1. EuHf$_{13}$ (Fm-3c, #226): ML-GGA-PBEsol ρ(300 K) 107 micro-ohm cm
2. Ti$_8$CdN$_3$ (P6$_3$/mmc, #194): ML-GGA-PBEsol ρ(300 K) 52 micro-ohm cm
3. KAu$_5$ (P6/mmm, #191): ML-r²SCAN ρ(300 K) 10.6 micro-ohm cm
4. Tm$_4$AlS$_2$ (Cmcm, #63): ML-r²SCAN ρ(300 K) 90 micro-ohm cm
5. ZrScGa$_2$ (I4/mmm, #139): ML-r²SCAN ρ(300 K) 33.1 micro-ohm cm
6. Zr$_3$Ni$_9$Ge$_2$Os (R-3m, #166): ML-GGA-PBEsol ρ(300 K) 72 micro-ohm cm
7. LaO (I-43m): ML-r²SCAN ρ(300 K) 60 micro-ohm cm
8. Zr$_2$Sc$_3$Al$_4$Pd (P-42$_1$m, #113): ML-r²SCAN ρ(300 K) 86 micro-ohm cm
9. Zr5Si3 (P63/mcm): ML-r²SCAN ρ(300 K) 40.1 micro-ohm cm
10. Pd$_2$Zn (P-62m, #189): ML-r²SCAN ρ(300 K) 6.5 micro-ohm cm
11. LaYGe$_2$ (I4$_1$/a, #88): ML-GGA-PBEsol ρ(300 K) 101 micro-ohm cm
12. La$_2$Ir$_4$ZnAs$_3$ (P-4m2, #115): ML-PBEsol with spin–orbit coupling ρ(300 K) 70 micro-ohm cm
13. PtNi (P4/mmm, #123): ML-GGA-PBEsol ρ(300 K) 4.19 micro-ohm cm
14. Pd$_5$P (C2/m, #12): ML-r²SCAN ρ(300 K) 17.4 micro-ohm cm
15. PdAs$_2$ (P-3m1, #164): ML-PBEsol with spin–orbit coupling ρ(300 K) 18.7 micro-ohm cm
16. SrPdCd2 (Cmcm): ML-r²SCAN ρ(300 K) 20.4 micro-ohm cm